Estimates for ideal, clean interfaces

When K2Se(110) on a CaPtO3(110) substrate is calculated with ML-predicted r2SCAN+rVV10, the work of separation is 1.22 J m-2. When LaMg(110) on a Rb2S(111) substrate is calculated with ML-predicted r2SCAN+rVV10 (remark: this method failed a lab check: work of separation), the work of separation is 0.37 J m-2. When V(100) on a Ga(100) substrate is calculated with ML-predicted r2SCAN+rVV10, the work of separation is 3.73 J m-2. When Fm-3m Ni(111) on P63/mmc WS2(0001) is calculated with ML-predicted r2SCAN+rVV10 (remark: this method failed a lab check: work of separation), the work of separation is 1.33 J m-2. We ran ML-predicted r2SCAN+rVV10 on AcH2(111) on a PdSi(011) substrate and found that its work of separation is 2 J m-2. We ran ML-predicted r2SCAN+rVV10 on Cu2ZnSnS4(100) on a Ta3N5(110) substrate and found that its work of separation is 0.85 J m-2. When NiB(010) on a BaMg2Sb2(10-11) substrate is calculated with ML-predicted r2SCAN+rVV10 (remark: this method failed a lab check: work of separation), the work of separation is 1.11 J m-2. We ran ML-predicted r2SCAN+rVV10 on TaO2(100) on an Y2C(0001) substrate and found that its work of separation is 2.41 J m-2. We ran ML-predicted r2SCAN+rVV10 on Cr3C2(101) on an Y5Ge3(10-10) substrate and found that its work of separation is 3.21 J m-2. We ran ML-predicted r2SCAN+rVV10 on SrF2(110) on an InGaO3(0001) substrate and found that its work of separation is 1.1 J m-2. When RuB2(110) on a TaNi3(010) substrate is calculated with ML-predicted r2SCAN+rVV10, the work of separation is 4.52 J m-2. When Os(0001) on HfO2(110) (polar orthorhombic hafnia structure) is calculated with ML-predicted r2SCAN+rVV10 (remark: this method failed a lab check: a work of adhesion's change between two substrates), the work of separation is 1.93 J m-2. We ran ML-predicted r2SCAN+rVV10 on TbN(100) on a CaAgP(10-10) substrate and found that its work of separation is 1.28 J m-2. When P6/mmm TaB2(0001) on P63mc Ru7B3(11-20) is calculated with ML-predicted r2SCAN+rVV10, the work of separation is 5.74 J m-2. We ran ML-predicted r2SCAN+rVV10 on Pt2Si(112) on a Bi2S3(100) substrate (remark: this method failed a lab check: work of separation) and found that its work of separation is 0.9 J m-2. When CuTe(001) on a TaS3(10-1) substrate is calculated with ML-predicted r2SCAN+rVV10, the work of separation is 0.24 J m-2.